Approximate values from a learned model for known or invented materials (not simulated directly).

| crystal | functional | remark | effective work function (EWF) [eV] |
|---|---|---|---|
| CaLa on amorphous Al2O3 with 4.5 O/nm² between them | ML-r²SCAN | a learned potential made the glass; this method failed a lab check | 3.18 |
| film of crystalline NbSiC2 on a-HfO2, with 4.5 interfacial O atoms per nm² | ML-r²SCAN | a learned potential made the glass; this method failed a lab check | 3.91 |